Values estimated by a neural network for real and hypothetical materials

With ML-r²SCAN0, we obtain for BaHf(BO3)2 (R-3) (remark: without LO-TO splitting) a highest Γ-point phonon frequency of 1324 1/cm.
Calculations on ZrFe4Al8 (I4/mmm) with ML-r2SCAN (remark: without LO-TO splitting) yield a highest Γ-point phonon frequency of 413 1/cm.
Calculations on Ga$_4$Sb$_3$As (P$\bar{1}$, triclinic) with ML-r²SCAN+rVV10 (remark: without LO-TO splitting) yield a highest Γ-point phonon frequency of 252 1/cm.
With ML-r2SCAN, we obtain for Rb2SnTe3O12 (R-3m) (remark: without LO-TO splitting) a highest Γ-point phonon frequency of 857 1/cm.